Task: estimate the ML-r2SCAN+rVV10 on a learned potential's paths result for tellurium hopping between interstitial positions in Ac3AlTe2Se4 (No. 12) (path: the easiest).
Answer: migration barrier E_m 0.42 eV

Q: What does ML-r2SCAN+rVV10 give for amorphous Ca0.62Si0.38O0.704N0.45 (remark: a learned potential made the glass)?
A: The density ρ is 2.97 g/cc.

Task: estimate the ML-r2SCAN with hybrid band edges result for a 1L-MoS2 channel with an amorphous SiTiO4 dielectric (remark: a learned potential made the glass; this method failed a lab check).
Answer: conduction band offset (SiTiO4 relative to MoS2) 1.19 eV

Task: estimate the ML-RPBE result for the LaV2Se2S(2 1 0) surface (No. 127).
Answer: RPBE ΔE_ads(*H) -0.18 eV